Properties predicted by machine learning

Compound & Space group & System & Method & Remark & Result \\
\hline
Hf$_{2}$N$_{2}$Se & P6$_{3}$/mmc, No. 194 & F$_\text{Se}$ defect & ML-r2SCAN with HSE06 band edges & further charges may be stable & transition level above valence band (+1/0) 1.4 eV \\
Si & Im-3m, No. 229 & Ru as a dilute alloying solute & ML-r2SCAN & - & heat of solution from its element -0.4 eV \\
a-(HfO$_{2}$)$_{0.642}$(ZrO$_{2}$)$_{0.235}$(Al$_{2}$O$_{3}$)$_{0.07}$(TiO$_{2}$)$_{0.053}$ & - & - & ML-r2SCAN with HSE06's shift & a learned potential made the glass; this method failed a lab check & estimated Tauc gap 4.6 eV \\
C49 ZrSi$_{2}$ (001) on scheelite-type ZrGeO$_{4}$ (001) & - & - & ML-r2SCAN+rVV10 with HSE06 band edges & this method failed a lab check & electron barrier 1.1 eV \\
LaRuGeO & P4/nmm, No. 129 & - & ML-r2SCAN+rVV10 & - & bulk modulus 100 GPa \\
Li$_{2}$Ba$_{2}$HfS$_{5}$ & C2/m, No. 12 & - & ML-HSE06 & - & estimated band gap 1.9 eV \\
monolayer Bi$_{2}$Te$_{3}$/VSe$_{2}$ interface & - & - & ML-r2SCAN+rVV10 with HSE06 band edges & this method failed a lab check & electron barrier 0.0 eV \\
TlAl$_{3}$Sb$_{4}$ & Pmn2$_{1}$, No. 31 & - & ML-r2SCAN+rVV10 & - & formation energy -0.1 eV/atom \\
a-(HfO$_{2}$)$_{0.476}$(SiO$_{2}$)$_{0.305}$(La$_{2}$O$_{3}$)$_{0.116}$(Al$_{2}$O$_{3}$)$_{0.104}$ & - & - & ML-r2SCAN+rVV10 & a learned potential made the glass & formation energy -3.5 eV/atom \\
TiRhNi2 & P4/mmm & (100) surface & ML-r2SCAN & - & surface energy 2.7 J/m2 \\
Pd2NiCu4 & P-1 & - & ML-r2SCAN & - & formation energy 0.0 eV/atom \\
AuAlSi2 & Pm & (210) surface & ML-PBEsol & - & surface energy 0.9 J/m2 \\
Fr$_{3}$PdH$_{5}$(301) & P4/mbm, No. 127 & - & ML-r2SCAN+rVV10 & - & ionization potential 3.6 eV \\
Ta$_{2}$O$_{5}$ (110)/Pd (111) interface & - & - & ML-r2SCAN+rVV10 with HSE06 band edges & - & electron barrier 2.5 eV \\
K$_{7}$RbTe$_{7}$As$_{8}$WO$_{48}$ & P1, No. 1 & - & ML-HSE06 & - & electronic permittivity 3.0 \\
CaLaAmPd$_{3}$ & Cmmm, No. 65 & - & ML-r2SCAN+rVV10 & - & bulk modulus 68 GPa \\